Y4AuC2Bi (P-6m2, No. 187); ML-DFT (r2SCAN); resistivity at 300 K: 53 μΩ cm
K3In2Sb3 (Cmcm, No. 63), interstitial H atom (H_{i}), in the growth regime where the defect forms most readily; ML-r2SCAN+rVV10 with HSE06 band edges (remark: further charges may be stable); formation energy with Fermi level in mid gap: 1.25 eV
MnAs(10-10) (P6_3/mmc) on top of MoTe2(0001) (P6_3/mmc); ML-r2SCAN+rVV10 with HSE06 band edges (remark: this method failed a lab check); electron barrier: 0.60 eV
AlAs (F-43m), Al migration by the vacancy mechanism, charge: 3, path: the easiest; ML-r2SCAN on a learned potential's paths; migration barrier: 1.78 eV
Cd(OH)Br (P-3m1); ML-DFT (r2SCAN); static dielectric constant: 7.7
Sr3Co2TlGa6 (110) surface (Cmmm, No. 65); ML-r2SCAN+rVV10; surface energy: 0.98 J/m²
Mg2CaU3N8 (R3m, No. 160); ML-DFT (r2SCAN); mean electron effective mass: 9.4 electron masses
bilayer of CaI2; ML-r2SCAN+rVV10 (remark: this method failed a lab check); work of separation: 0.163 J/m²
ZnC2O4 (P2_1/c, No. 14), N substituting for O (N_{O}); ML-hybrid DFT (HSE06) (remark: further charges may be stable); transition level above valence band (+1/0): 1.29 eV
Cu(111) in contact with La-terminated La2SiO5(010); ML-r2SCAN+rVV10 with HSE06 band edges; electron barrier: 2.51 eV
La3Zn7Ir4 (C2/m); ML-DFT (r2SCAN); formation energy: -0.52 eV per atom
Fm-3m MgS(100) on P-3m1 SiTe2(10-10); ML-r2SCAN+rVV10 (remark: this method failed a lab check); work of separation: 0.28 J/m²
Sr12Al14O33 (P1, No. 1); ML-DFT (r2SCAN); mean electron effective mass: 0.50 electron masses
CsLiBeH4 (P-4m2); ML-DFT (r2SCAN); bulk modulus: 18.1 GPa
Sc2Ni2SiBi (I-42d); ML-DFT (r2SCAN); bulk modulus: 110 GPa
a-Mg0.62Si0.17Ti0.13Y0.08O1.34; an ML model of a learned potential; density: 3.32 g/cm³
MgGeN2 (I-42d, No. 122), O substituting for N (O_{N}); ML-hybrid DFT (HSE06) (remark: further charges may be stable); transition level above valence band (+1/0): 3.31 eV
Ba3Nb2O8(0001) (R-3m)/Zn2SnO4(101) (Imma) [spinel (111)] heterojunction; ML-r2SCAN+rVV10 with HSE06 band edges; valence offset (film less substrate): -1.12 eV
a-BSiOxNy (B:Si = 73:27, O:N = 88:12); ML-r2SCAN+rVV10 (remark: a learned potential made the glass); formation energy: -2.41 eV/atom
CaAg2WS4 (01-11) surface (P3, No. 143); ML-DFT (r2SCAN); surface energy: 0.33 J/m²
TaP(103) (I4_1md) on top of Gd2O3(110) (Ia-3); ML-r2SCAN+rVV10 with HSE06 band edges (remark: this method failed a lab check; 4f levels left out); electron barrier: 1.90 eV
Cs3PbGa2Si2 (100) surface (Pca2_1, No. 29); ML-DFT (r2SCAN); ionization potential: 2.13 eV
interface of LaScO3 with PbHf0.5Sn0.5O3, (001) orientation, at the in-plane lattice constant of BaSn0.5Ti0.5O3; an ML model of a dielectric-dependent hybrid + spin-orbit coupling (remark: this method failed a lab check); hole barrier from the first layer into the second: -0.60 eV
LiSr2ReN4 (P2_1/m, No. 11), missing Re atom (v_{Re}), in the growth regime where the defect forms most readily; ML-r2SCAN with HSE06 band edges (remark: further charges may be stable); formation energy with Fermi level in mid gap: 2.64 eV